Neural-network predictions for possibly hypothetical materials (not first-principles results):

With ML-DFT (r2SCAN), we obtain for GaGe3C3N (Pm) (at 300 kelvin) an isotopically pure lattice thermal conductivity of 181 W/m·K. Calculations on orthorhombic lanthanum orthoborate with ML-DFT (r2SCAN) yield an isotopically pure average lattice thermal conductivity at room temperature (r2SCAN, BTE) of 4.1 W/m·K. With ML-DFT (r2SCAN), we obtain for ordered inverse spinel magnesium gallium oxide (P4_122) (at 300 kelvin) an isotopically pure lattice thermal conductivity of 28.4 W/m·K. With ML-r²SCAN+rVV10, we obtain for Al10Cr5Te8Se12 (P1) (at 300 K) an isotopically pure lattice thermal conductivity of 2.77 W/m·K. Calculations on Sr3CaV2In2O12 (Amm2) (at 300 K) with ML-DFT (r2SCAN) yield an isotopically pure lattice thermal conductivity of 2.26 W/m·K. With ML-r²SCAN+rVV10, we obtain for Ag2In2Te3S (C2) an isotopically pure average lattice thermal conductivity at room temperature (r2SCAN, BTE) of 0.85 W/m·K. Calculations on In3AsS6 (P4_12_12) (at 300 kelvin) with ML-r²SCAN+rVV10 yield an isotopically pure lattice thermal conductivity of 1.19 W/m·K. Calculations on SrCa2Zn6Ge6O21 (P-42m) (at 300 kelvin) with ML-DFT (r2SCAN) yield an isotopically pure lattice thermal conductivity of 2.56 W/m·K.